Machine-learning estimates, not calculations

Formula; Theory; Remark; Interface separation energy [J/m²]
cubic Ir (111)/tetragonal Pt2Si (100) stack; ML-r2SCAN+rVV10; -; 4.02
loellingite FeAs2 (010)/orthorhombic AlInN2 (100) [wurtzite (11-20)] stack; ML-r2SCAN+rVV10; -; 1.58
hexagonal MnSb (10-10)/tetragonal Mo2B (001) stack; ML-r2SCAN+rVV10; -; 3.25
rhombohedral perovskite LaCuO3 (01-12)/cubic ZnS (100) stack; ML-r2SCAN+rVV10; this method failed a lab check: work of separation; 1.41
tetragonal FePd (001)/cubic SrN2O6 (100) stack; ML-r2SCAN+rVV10; this method failed a lab check: work of separation; 3.82
Fm-3m Au(100) on R-3m B(11-20); ML-r2SCAN+rVV10; this method failed a lab check: work of separation; 2.59
fcc Cu (111)/tetragonal WSi2 (001) stack; ML-r2SCAN+rVV10; -; 3.42
full-Heusler Co2FeAl (110)/cubic LaB6 (111) stack; ML-r2SCAN+rVV10; -; 2.58
tetragonal Rb2HgO2 (001)/cation-ordered rock-salt Li3NbO4 (100) stack; ML-r2SCAN+rVV10; -; 0.48
Pm-3m ScAl3(100) on Pbcn Rh2S3(010); ML-r2SCAN+rVV10; this method failed a lab check: work of separation; 2.63
tetragonal W2B (101)/cubic YB12 (110) stack; ML-r2SCAN+rVV10; -; 4.94
hexagonal Ti (10-10)/α-Co2Si (100) stack; ML-r2SCAN+rVV10; -; 6.07
orthorhombic BaCu2S2 (001)/orthorhombic BaI2 (001) stack; ML-r2SCAN+rVV10; -; 0.74
tetragonal YPO4 (100)/tetragonal NiF2 (110) stack; ML-r2SCAN+rVV10; -; 0.74
B35 CoSn (10-10)/cubic Ir (110) stack; ML-r2SCAN+rVV10; -; 4.19
cubic Mo3Si (100)/tetragonal AgYTe2 (001) stack; ML-r2SCAN+rVV10; this method failed a lab check: work of separation; 1.95